gallium antimonide–Al0.375Ga0.625Sb heterointerface on a (110) In0.9375Ga0.0625As substrate | ML-HSE06 + spin-orbit coupling (remark: this method failed a lab check) | electron barrier from the first layer into the second 0.18 eV